TiN(001) on WSi2(101) (molybdenum disilicide structure) was studied in ML-r²SCAN+rVV10 (remark: this method failed a lab check), where its work of separation equals 1.81 J/m².
Within ML-r²SCAN+rVV10, NaAgSiS3 (P212121, no. 19) is found to have an estimated band gap of 2.63 eV.
Within ML-r²SCAN+rVV10 with HSE06 band edges, the platinum(111)/bismuth oxyiodide monolayer contact (remark: this method failed a lab check) is found to have an electron barrier of -0.13 eV.
Within ML-r²SCAN, GaAu9Ge2 (100) (I41/amd, no. 141) is found to have an adsorption energy of HCOO by r2SCAN of -1.20 eV.
Within ML-r²SCAN, MgTaAl2Si13 (P-1, no. 2) is found to have a plasma frequency of 2.38 eV.
Within an ML model of a learned potential, amorphous Ge0.6Al0.33Mg0.07O1.156N0.406 is found to have a density of 3.60 g/cm³.
Within ML-HSE06 with spin–orbit coupling, the interface of GaAs0.75P0.1875Sb0.0625 with Zn0.4375Cd0.5625S0.6875Se0.3125, pseudomorphic on GaAs(110) (remark: this method failed a lab check) is found to have a hole barrier from the first layer into the second of 1.24 eV.
FeCNO (Cmcm, no. 63) was studied in ML-HSE, where its estimated band gap equals 1.56 eV.